Compound & Functional & Remark & Energy of formation from the elements [eV per atom] \\
\hline
amorphous Fe76W17Al7 & ML-r2SCAN & a learned potential made the glass & 0.21 \\
amorphous Si88Ge8Ca4 oxide & ML-r²SCAN+rVV10 & a learned potential made the glass & -2.88 \\
amorphous La48Sc32Sr14Ba6 oxide & ML-r²SCAN+rVV10 & a learned potential made the glass & -3.59 \\
amorphous Ta59Ge21Ti11Ba9 oxide & ML-r²SCAN+rVV10 & a learned potential made the glass & -2.84 \\
Al$_{0.48}$B$_{0.25}$Na$_{0.21}$Sr$_{0.06}$O$_{1.26}$ glass & ML-r²SCAN+rVV10 & a learned potential made the glass & -2.91 \\
B$_{0.68}$Hf$_{0.18}$Al$_{0.1}$Si$_{0.04}$O$_{1.61}$ glass & ML-r²SCAN+rVV10 & a learned potential made the glass & -2.85 \\
AlYO$_{x}$N$_{y}$ glass (Al:Y = 65:35, O:N = 72:28) & ML-r²SCAN+rVV10 & a learned potential made the glass & -2.86 \\
Zr$_{0.47}$B$_{0.07}$P$_{0.46}$ glass & ML-r2SCAN & a learned potential made the glass & -1.00 \\
Ta$_{0.4}$W$_{0.37}$Ge$_{0.23}$O$_{2.57}$ glass & ML-r²SCAN+rVV10 & a learned potential made the glass & -2.42 \\
amorphous Lu83Al17 oxynitride with 23% N & ML-r²SCAN+rVV10 & a learned potential made the glass & -3.12 \\
amorphous As23Ag18Si4Se55 & ML-r²SCAN+rVV10 & a learned potential made the glass & -0.07 \\
In$_{0.33}$Si$_{0.55}$S$_{0.12}$ glass & ML-r²SCAN+rVV10 & a learned potential made the glass & -0.04 \\
glassy La$_{0.72}$Ni$_{0.28}$ & ML-r2SCAN & a learned potential made the glass & -0.13 \\
Te$_{0.86}$Nb$_{0.1}$Bi$_{0.04}$O$_{2.03}$ glass & ML-r²SCAN+rVV10 & a learned potential made the glass & -1.30 \\
amorphous In51Ga26Zn14Sn9 oxide & ML-r²SCAN+rVV10 & a learned potential made the glass & -1.81 \\
Hf$_{0.6}$Al$_{0.17}$Zr$_{0.16}$Ti$_{0.07}$O$_{1.915}$ glass & ML-r²SCAN+rVV10 & a learned potential made the glass & -3.61 \\
amorphous La55Zr21Hf16Ti8 oxide & ML-r²SCAN+rVV10 & a learned potential made the glass & -3.72 \\
Bi$_{0.54}$Ba$_{0.24}$Se$_{0.22}$ glass & ML-r²SCAN+rVV10 & a learned potential made the glass & -0.63 \\
Si$_{0.34}$Hf$_{0.33}$Al$_{0.33}$O$_{1.835}$ glass & ML-r²SCAN+rVV10 & a learned potential made the glass & -3.27 \\
amorphous Te75Nb25 oxide & ML-r²SCAN+rVV10 & a learned potential made the glass & -1.58 \\
In$_{0.77}$Ga$_{0.14}$Mg$_{0.09}$O$_{1.455}$ glass & ML-r²SCAN+rVV10 & a learned potential made the glass & -1.89 \\
Sn$_{0.48}$Si$_{0.44}$Hf$_{0.08}$O$_{2}$ glass & ML-r²SCAN+rVV10 & a learned potential made the glass & -2.37 \\
SiGeO$_{x}$N$_{y}$ glass (Si:Ge = 89:11, O:N = 90:10) & ML-r²SCAN+rVV10 & a learned potential made the glass & -2.60 \\
amorphous Ta73Ca27 oxide & ML-r²SCAN+rVV10 & a learned potential made the glass & -3.14 \\
HfSiAlZrO$_{x}$N$_{y}$ glass (Hf:Si:Al:Zr = 40:28:21:11, O:N = 50:50) & ML-r²SCAN+rVV10 & a learned potential made the glass & -2.38 \\
Ta$_{0.48}$In$_{0.43}$Mg$_{0.09}$O$_{1.935}$ glass & ML-r²SCAN+rVV10 & a learned potential made the glass & -2.60 \\
amorphous Ta42B35Hf23 oxide & ML-r²SCAN+rVV10 & a learned potential made the glass & -3.01 \\
Ge$_{0.4}$Se$_{0.49}$S$_{0.11}$ glass & ML-r²SCAN+rVV10 & a learned potential made the glass & -0.19 \\
glassy Fe$_{0.64}$Y$_{0.15}$P$_{0.21}$ & ML-r2SCAN & a learned potential made the glass & -0.30 \\
Ba$_{0.43}$Ge$_{0.3}$As$_{0.27}$ glass & ML-r²SCAN+rVV10 & a learned potential made the glass & -0.77 \\
Ti$_{0.54}$Bi$_{0.33}$La$_{0.13}$O$_{1.77}$ glass & ML-r²SCAN+rVV10 & a learned potential made the glass & -2.82 \\
amorphous N78Hf22 oxide & ML-r²SCAN+rVV10 & a learned potential made the glass & -1.69 \\